Surrogate-model predictions

| Crystal | Functional | Remark | Work of separation [J/m²] |
|---|---|---|---|
| rutile RuO2(100) covered by δ-Ni2Si(001) | ML-estimated r2SCAN+rVV10 | - | 2.89 |
| Pm-3m VRh3(100) on P63/mmc ZrNi3(0001) | ML-estimated r2SCAN+rVV10 | - | 4.67 |
| hexagonal Zr3Al3C5(0001) covered by CsCl-type HoHg(111) | ML-estimated r2SCAN+rVV10 | - | 2.32 |
| hexagonal Hf2S(0001) covered by trigonal Ag2F(01-11) | ML-estimated r2SCAN+rVV10 | - | 3.9 |
| orthorhombic NbB(001) covered by orthorhombic Pd3S(110) | ML-estimated r2SCAN+rVV10 | - | 4.17 |
| Fm-3m Pt(111) on P4/nmm AgLaOS(102) | ML-estimated r2SCAN+rVV10 | this method failed a lab check: work of separation | 1.7 |
| Ta(110)/SnO(001) (litharge structure) stack | ML-estimated r2SCAN+rVV10 | this method failed a lab check: a work of adhesion's change between two substrates | 1.62 |
| Fm-3m TaC(100) on I4/mmm La2O2Te(103) | ML-estimated r2SCAN+rVV10 | this method failed a lab check: work of separation | 1.06 |
| tetragonal Zr3Te(100) covered by bcc Li(100) | ML-estimated r2SCAN+rVV10 | - | 1.54 |
| Pm-3m NiAl(110) on P2/c MgWO4(110) | ML-estimated r2SCAN+rVV10 | this method failed a lab check: work of separation | 1.01 |
| P4/mmm BaNb4O6(001) on Fm-3m Co(111) | ML-estimated r2SCAN+rVV10 | - | 1.77 |
| P-62m Pd2Si(11-21) on P63/mmc Dy(10-10) | ML-estimated r2SCAN+rVV10 | - | 3.15 |
| P3112 V6C5(0001) on Fm-3m Al(111) | ML-estimated r2SCAN+rVV10 | - | 4.1 |
| Fd-3m Ge(110) on Fm-3m NaBr(110) | ML-estimated r2SCAN+rVV10 | - | 0.51 |
| hexagonal MoSe2(0001) covered by tetragonal Li2CN2(101) | ML-estimated r2SCAN+rVV10 | - | 0.3 |
| half-Heusler TaRuSb(110) covered by SiC(110) [F-43m] | ML-estimated r2SCAN+rVV10 | - | 3.29 |
| cubic BaSnO3(110) covered by orthorhombic CaNb2O4(100) | ML-estimated r2SCAN+rVV10 | - | 1.72 |
| hexagonal Ru(10-11) covered by tetragonal Ta2Se(001) | ML-estimated r2SCAN+rVV10 | - | 1.74 |
| cubic antiperovskite Ca3PN(110) covered by orthorhombic AlTaO4(010) | ML-estimated r2SCAN+rVV10 | - | 0.99 |
| orthorhombic SrSn(010) covered by α-Ga(100) | ML-estimated r2SCAN+rVV10 | - | 1.11 |
| Pmmn Cu3Ge(001) on Fm-3m Rh(100) | ML-estimated r2SCAN+rVV10 | - | 4.15 |
| kesterite Cu2ZnGeTe4(001) covered by orthorhombic Pb2OClF(010) | ML-estimated r2SCAN+rVV10 | - | 0.38 |
| zircon-type CaCrO4(100) covered by cubic Rb2TeCl6(111) | ML-estimated r2SCAN+rVV10 | - | 0.44 |
| hexagonal Hf5Ge3(10-10) covered by cubic LaPt2(110) | ML-estimated r2SCAN+rVV10 | - | 4.08 |